Values estimated by a neural network (not first-principles results)

the a-SiO2/a-HfO2 heterostructure with a ternary oxide interlayer of 75 cation% Cs and 25 cation% Lu was studied in ML-r²SCAN (remark: a learned potential made the glass; this method failed a lab check; the HfO2 is largely crystalline), where its ΔVth equals -1.739 V. Within ML-r²SCAN, CaIr8 in I4/mmm, tetragonal is found to have a plasma energy of 4.69 eV. monolayer h-BN on ZrSiSe was studied in ML-r2SCAN+rVV10, where its energy per unit area to separate the interface into unrelaxed slabs equals 0.27 J m⁻². InGa2S4 in P1, triclinic was studied in ML-HSE06, where its ε∞ equals 5.71. Within ML-r²SCAN, the (103) surface of Rh2B in I4/mcm is found to have a work function φ of 4.87 eV. Within ML-PBEsol, the (100) surface of Ru5AlSi4 in P4/mmm is found to have a surface energy σ of 2.32 J m⁻². A neutral Se vacancy in Mn4GeSe2 in C2/m (Se-rich) was studied in ML-r²SCAN, where its formation enthalpy equals 3.23 eV. a DyCu3S3(10-17) slab in R-3, rhombohedral was studied in ML-r²SCAN (remark: 4f levels left out), where its E_vac − E_VBM equals 4.59 eV. Within ML-r²SCAN, a-ZrO2 covered by ZrW (remark: a learned potential made the glass; this method failed a lab check) is found to have an effective work function (EWF) of 3.72 eV. Within ML-r²SCAN, Mg2Lu3CrS8 in Fdd2, orthorhombic is found to have an effective mass of holes of 1.82 mₑ. a Sc2Nb2C3(101) slab in C2/m, monoclinic was studied in ML-r²SCAN, where its surface energy σ equals 1.96 J m⁻². B0.5Zr0.26Y0.24O1.63 glass was studied in ML-r2SCAN with HSE06's shift (remark: a learned potential made the glass; this method failed a lab check), where its predicted band gap energy by the Tauc method equals 5.66 eV.